Output of a DFT surrogate for materials that may not exist:

compound	symmetry	functional	estimated band gap E_g [eV]
Cs3IrH6 (cesium iridium hydride)	Fm-3m	ML-HSE06	4.13
BiRhRuO6 (bismuth rhodium ruthenium oxide)	Pmn2_1	ML-HSE06	0.09
BiHP2O6	P-1	ML-HSE06	5.59
Sr2ZnP2 (strontium zinc phosphide)	Cmc2_1	ML-HSE06	1.37
Sr2TiMoO6 (strontium titanium molybdenum oxide)	Pmmm	ML-HSE06	0.43
Sr2IS5	C2	ML-HSE06	2.02
C12H14N2O5	P-1	ML-HSE06	3.52
RbOsO4 (rubidium osmium oxide)	Pbcn	ML-DD-r²SCANH with spin-orbit coupling	3.37